Within ML-hybrid DFT (HSE06), a (131)-oriented KNd(SO$_4$)$_2$ surface (No. 12) (from the bulk band edges) (remark: 4f levels left out) is found to have an ionization energy of 8.70 eV.

Within ML-hybrid DFT (HSE06), the (001) surface of TiPbS3 (Pnma) (from the bulk band edges) is found to have an ionization energy of 5.65 eV.

Within ML-r2SCAN+rVV10, the (100) surface of AgHgBr3 (C2/m) (from the bulk band edges) is found to have an ionization energy of 6.37 eV.

a (111)-oriented Co$_5$O$_8$ surface (No. 12) (from the bulk band edges) was studied in ML-DFT (r2SCAN), where its ionization energy equals 6.12 eV.